# Machine-learning estimates for real and hypothetical materials

tetragonal In$_2$SiTe$_2$S$_4$ (P4$_2$/mcm) by ML-r2SCAN shifted to the HSE06 gap -> Δn(589 nm) 0.79